Estimates, from a fitted model

compound | ML-estimated atomic volume Ω [Å³]
Be2GeS4 = 17.66
NaRbGe4CuO10 = 14.18
WLa2Se2O10 = 14.28
TlCsC4N4 = 23.4
P2PbS4 = 22.8
Fe2NbC = 11.04